Surrogate-model predictions

{"formula": "Mg (0001) on top of CsCl (110)", "xc": "ML-predicted r²SCAN+rVV10", "remark": "this method failed a lab check: work of separation", "ideal work of separation [J/m^2]": 0.21}
{"formula": "CoGa3 (001) on top of Ni (111)", "xc": "ML-predicted r²SCAN+rVV10", "ideal work of separation [J/m^2]": 3.43}
{"formula": "W2C (010) on top of PbS (110)", "xc": "ML-predicted r²SCAN+rVV10", "remark": "this method failed a lab check: work of separation", "ideal work of separation [J/m^2]": 2.05}
{"formula": "Ir(111) on PbWO4(101) (scheelite structure)", "xc": "ML-predicted r²SCAN+rVV10", "remark": "this method failed a lab check: a work of adhesion's change between two substrates", "ideal work of separation [J/m^2]": 0.79}
{"formula": "FeSn (20-21) on top of Sr3P2O8 (01-15)", "xc": "ML-predicted r²SCAN+rVV10", "remark": "this method failed a lab check: work of separation", "ideal work of separation [J/m^2]": 0.82}
{"formula": "Ni3Ge (111) on top of Mo5Ge3 (101)", "xc": "ML-predicted r²SCAN+rVV10", "ideal work of separation [J/m^2]": 3.38}
{"formula": "HfSe3 (001) on top of GaP (110)", "xc": "ML-predicted r²SCAN+rVV10", "ideal work of separation [J/m^2]": 0.37}
{"formula": "NbC (100) on top of Ag2BaSnS4 (001)", "xc": "ML-predicted r²SCAN+rVV10", "remark": "this method failed a lab check: work of separation", "ideal work of separation [J/m^2]": 0.74}
{"formula": "CuAu (101) on top of SiC2N4 (100)", "xc": "ML-predicted r²SCAN+rVV10", "remark": "this method failed a lab check: work of separation", "ideal work of separation [J/m^2]": 0.91}
{"formula": "PdGe (101) on top of TaSi2 (0001)", "xc": "ML-predicted r²SCAN+rVV10", "ideal work of separation [J/m^2]": 3.09}
{"formula": "TiAl (110) on top of RbLuO2 (0001)", "xc": "ML-predicted r²SCAN+rVV10", "remark": "this method failed a lab check: work of separation", "ideal work of separation [J/m^2]": 0.44}
{"formula": "tetragonal MoO2 (101) on top of Ni (111)", "xc": "ML-predicted r²SCAN+rVV10", "ideal work of separation [J/m^2]": 2.16}